# A fitted model's guesses for possibly hypothetical materials

an ML model of a dielectric-dependent hybrid + spin-orbit coupling run on LaAl0.75Y0.25O3–La0.5Y0.5Al0.25Sc0.75O3 heterointerface (substrate: LaScO3(001)) (remark: this method failed a lab check) finished: barrier height for electrons going from LaAl0.75Y0.25O3 to La0.5Y0.5Al0.25Sc0.75O3 = 0.14 eV
ML-r²SCAN+rVV10 run on ordered Cd0.5Zn0.5Te0.25Se0.75 (C2, #5), Cd/Te site exchange, charge: 0 finished: energy cost of swapping two nearby atoms = 4.21 eV
ML-DFT (r2SCAN) run on SbO(PO4) (P212121), (011) surface, from the bulk band edges finished: valence band maximum below the vacuum level = 9.04 eV
ML-r²SCAN+rVV10 with HSE06 band edges run on Fe(110)/BiOBr monolayer (remark: this method failed a lab check) finished: barrier height ΦBn = -0.56 eV
ML-DFT (r2SCAN) run on ScAg2Fe (F-43m, #216) finished: predicted E_gap = 0.00 eV
ML-DFT (r2SCAN) run on In2Ga2SnSb2Te (P1, #1) finished: shear modulus μ = 24.6 GPa
ML-hybrid DFT (HSE06) run on K3TmF6 (P21/c) (remark: 4f levels left out) finished: predicted E_gap = 8.80 eV
ML-r²SCAN+rVV10 run on amorphous 83MgO-17Y2O3 (mol%) (remark: a learned potential made the glass) finished: ΔEf = -3.15 eV atom⁻¹